ML-r2SCAN+rVV10 with HSE06 band edges predicts that a tetragonal WB (001) contact to emplectite BiCuS2 (001) (remark: this method failed a lab check) has a ΦBn of 0.08 eV.

ML-r2SCAN+rVV10 with HSE06 band edges gives a pyrite-type PdAs2 (100) contact to cubic RbGeI3 (110) (remark: this method failed a lab check) a ΦBn of 0.63 eV.

ML-r2SCAN+rVV10 with HSE06 band edges gives a CsCl-type TbZn (110) contact to cubic CdS (110) (remark: this method failed a lab check; 4f levels left out) a ΦBn of -0.15 eV.

ML-r2SCAN+rVV10 with HSE06 band edges predicts that a hexagonal Re (10-10) contact to PbFCl-type LaSF (001) (remark: this method failed a lab check) has a ΦBn of -0.13 eV.